Estimates, from a fitted model

Eu0.01Gd1.99O3 shows an ML-estimated melting point of around 2677 K.
Likewise, RbP3 possesses an ML-estimated melting temperature of 1200 kelvins.